Estimates, from a fitted model

Columns: ML-estimated highest zone-centre phonon frequency [cm⁻¹]; ML-estimated volume per atom [Å³ per atom]; ML-estimated melting point [K]; ML-estimated incompressibility [GPa]; ML-estimated formation enthalpy [eV per atom]
BiAuSe = 181 25.4 830 39.7 -0.16
Ga₃Mg₂Ba₃H₁₉ = 1740 12.22 765 30.2 -0.29
ClSeCN = 2022 20.8 352 11.0 0.24
Na0.75Li0.25ZnB3H12 = 2512 9.97 414 14.7 -0.13
CdO2 = 840 12.43 1272 131 -0.84
Li3SF = 444 11.69 1226 55 -2.17
WIr₂O₆ (P1̄) = 807 10.83 1831 263 -1.36
B₆Ca₃Ir₈ = 662 13.61 2181 220 -0.58